Estimated by a model fitted to DFT

{"formula": "Os(0001) on B2O3(01−11) (trigonal boria structure)", "xc": "estimated r2SCAN+rVV10", "remark": "this method failed a lab check: a work of adhesion's change between two substrates", "work of separation [J/m²]": 0.5}
{"formula": "lead fluoride (110)–gallium(010) interface", "xc": "estimated r2SCAN+rVV10", "remark": "this method failed a lab check: a work of adhesion's change between two substrates", "work of separation [J/m²]": 0.5}
{"formula": "Pnma GeSe(001) on R-3m Bi2Te3(0001)", "xc": "estimated r2SCAN+rVV10", "work of separation [J/m²]": 0.2}
{"formula": "Ag(001) on Ti5Si3(10−10) (Mn5Si3 structure)", "xc": "estimated r2SCAN+rVV10", "remark": "this method has passed no lab check, and failed one on pairs that react", "work of separation [J/m²]": 2.5}
{"formula": "copper(100)/cobalt(II) fluoride (100) junction", "xc": "estimated r2SCAN+rVV10", "remark": "this method failed a lab check: work of separation", "work of separation [J/m²]": 0.8}
{"formula": "Pnma PdGe(111) on Fm-3m PaN(100)", "xc": "estimated r2SCAN+rVV10", "work of separation [J/m²]": 2.5}
{"formula": "V₃Ge(110)/niobium(110) junction", "xc": "estimated r2SCAN+rVV10", "work of separation [J/m²]": 4.8}
{"formula": "ruthenium diboride (001)/cobalt digermanide (110) junction", "xc": "estimated r2SCAN+rVV10", "work of separation [J/m²]": 3.8}